{"compound": "hexagonal Nb5N6", "space_group": "No. 193", "method": "ML-DFT-r2SCAN", "bulk modulus B [GPa]": 288}
{"compound": "tetragonal YCoAs2", "space_group": "No. 129", "method": "ML-DFT-PBEsol", "bulk modulus B [GPa]": 108}